Crystal & Space group & Functional & Minimum unscreened plasma energy over polarizations [eV] \\
\hline
SrCd2AuGe & I4mm & ML-r2SCAN meta-GGA & 4.61 \\
Zr3Co2In3 & Cmmm & ML-r2SCAN meta-GGA & 1.80 \\
Ca2Pt4AlS3 & #115 & ML-r2SCAN meta-GGA & 2.33 \\
Ca2Pd2Al3 & #12 & ML-r2SCAN meta-GGA & 3.47 \\
La6Al5Ge12 & #12 & ML-r2SCAN meta-GGA & 1.43 \\
LaNbZn2CuNi & #25 & ML-r2SCAN meta-GGA & 2.29 \\
Ca5Ag4Tl & #123 & ML-r2SCAN meta-GGA & 5.03 \\
Y8As3PS4 & #166 & ML-r2SCAN meta-GGA & 4.63 \\
Nb6SiRu & Amm2 & ML-r2SCAN meta-GGA & 3.56 \\
NiPtAl4 & #10 & ML-r²SCAN+rVV10 & 6.07 \\
Ba3La5Cd10Ag10Sn2 & #164 & ML-r²SCAN+rVV10 & 1.89 \\
Zr3Al8Ag4PdC4 & #123 & ML-r2SCAN meta-GGA & 1.84 \\
Ba3La3Zn4Ag4Pt4 & #12 & ML-r2SCAN meta-GGA & 2.32 \\
Mg4Cu2Zn3 & P-3m1 & ML-r2SCAN meta-GGA & 6.76 \\
YPt2ZnSb & I-4m2 & ML-r2SCAN meta-GGA & 4.09 \\
Ca2Zn4GeAl3 & #115 & ML-r2SCAN meta-GGA & 4.39 \\
BaPdSn2Ga4 & R-3m & ML-r2SCAN meta-GGA & 2.47 \\
Sr6Zn15Cu10Au5 & #12 & ML-r2SCAN meta-GGA & 3.41 \\
Mg2Ru9Zn & #123 & ML-r2SCAN meta-GGA & 3.41 \\
Y3In3SbSe8 & #166 & ML-r2SCAN meta-GGA & 1.34 \\
Mg3CoIn3Sn2 & P-62m & ML-r2SCAN meta-GGA & 3.56 \\
MgAu6Zn & #123 & ML-r2SCAN meta-GGA & 7.70 \\
Ru6AuGa2 & #69 & ML-r2SCAN meta-GGA & 2.85 \\
Mg9InCu2 & P4/mmm & ML-r2SCAN meta-GGA & 6.57 \\